Rough figures, taken from calculations and perturbed at random

* HfO2 in Pca21, pair made of substitutional scandium on the hafnium site and substitutional aluminum on the hafnium site: approximate HSE06 hybrid DFT (remark: the host may rearrange around Al_Hf–Sc_Hf(0)) (0/2-) defect level above the top of the valence band 1.9 eV
* alpha-Al2O3, pair made of substitutional gallium on the aluminum site and substitutional carbon on the aluminum site: approximate HSE06 hybrid DFT (remark: C_Al–Ga_Al(-4) has rearranged away from the named sites; the host may rearrange around C_Al–Ga_Al(-4); C_Al–Ga_Al(-4) may not be converged; C_Al–Ga_Al(-5) can rearrange into a lower defect; C_Al–Ga_Al(-5) has rearranged away from the named sites; the host may rearrange around C_Al–Ga_Al(-5); some electrons of C_Al–Ga_Al(-5) may be the host's own; C_Al–Ga_Al(-5) may not be converged) (4-/5-) defect level above the top of the valence band 7.66 eV